Estimates for ideal, clean interfaces

With ML-r2SCAN+rVV10, we obtain for a film of rhombohedral RbSmSe₂ (10-14) on SnSe (100) (Pnma) an ideal work of separation of 0.48 J m⁻².

With ML-r2SCAN+rVV10, we obtain for a film of hexagonal BaAgP (0001) on hexagonal Na₃Sb (0001) an ideal work of separation of 1 J m⁻².

Calculations on a film of orthorhombic Sb₂Se₃ (100) on cubic PbF₂ (110) with ML-r2SCAN+rVV10 yield an ideal work of separation of 0.28 J m⁻².

With ML-r2SCAN+rVV10, we obtain for a film of cubic Laves phase MgCu₂ (100) on W5Si3-type V₅Si₃ (100) an ideal work of separation of 3.44 J m⁻².